{"compound": "Ni5Os3SrTa3Zn2", "space_group": "I4/mmm, no. 139", "method": "ML-DFT (r2SCAN)", "least unscreened plasma energy over polarisations [eV]": 1.72}